Machine-learning estimates, not calculations

formula & space group & case & method & remark & result \\
\hline
4H-SiC & - & nearest-neighbor pair of Pt on the C site and a Cl atom occupying a C site & surrogate HSE06 & shallow levels aren't counted & transition level above valence band (+4/+3) 0.2 eV \\
o-HfO2 & Pca21 & nearest-neighbor pair of Li at a Hf site and substitutional I on the O sublattice & ML-HSE06 & - & binding energy (positive if they attract) (Fermi level at mid-gap) 2.19 eV \\
alpha-Al2O3 & R-3c & Cl_O substitutional defect directly beside Re at a site normally held by Al & surrogate HSE06 & - & energy released by the reaction Cl_O(+1) + Re_Al(+1) → Cl_O–Re_Al(+2) -0.24 eV \\